Machine-learning estimates for known or invented materials:

melt-quenched amorphous 70.4TiO2-27.6ZrO2-2Ga2O3 (mol%) / ML-r²SCAN with HSE06's shift (remark: a learned potential made the glass; this method failed a lab check) / refractive index n at λ = 633 nm 2.345